According to ML-r²SCAN, AgRh on top of a-SiO2 (remark: a learned potential made the glass) has a rigid work of separation of 0.2 J/m2.
According to ML-r²SCAN, SiLu on amorphous SiO2 (remark: a learned potential made the glass) has a rigid work of separation of 1.8 J/m2.